ML estimates for known or invented materials (not simulated directly).

Within ML-HSE06 with spin–orbit coupling, a GaSb$_{0.9375}$As$_{0.0625}$/Ga$_{0.6875}$Al$_{0.3125}$Sb heterostructure, strained to GaSb (001) (remark: this method failed a lab check) is found to have a valence band lineup (GaAs$_{0.0625}$Sb$_{0.9375}$ measured from Al$_{0.3125}$Ga$_{0.6875}$Sb) of 0.13 eV.

InSb/In0.25Ga0.75Sb on InAs0.25P0.75(001) was studied in ML-HSE06 with spin–orbit coupling (remark: this method failed a lab check), where its valence band lineup (InSb measured from In$_{0.25}$Ga$_{0.75}$Sb) equals 0.22 eV.

Within ML-HSE06 with spin–orbit coupling, In0.5625Al0.4375As/In0.6875Ga0.3125As on In0.875Al0.125As(001) (remark: this method failed a lab check) is found to have a valence band lineup (In$_{0.5625}$Al$_{0.4375}$As measured from In$_{0.6875}$Ga$_{0.3125}$As) of -0.19 eV.

a ZnSe$_{0.75}$S$_{0.25}$/Ge heterostructure, strained to Si$_{0.25}$Ge$_{0.75}$ (110) was studied in ML-HSE06 with spin–orbit coupling (remark: this method failed a lab check), where its valence band lineup (ZnS$_{0.25}$Se$_{0.75}$ measured from Ge) equals -1.71 eV.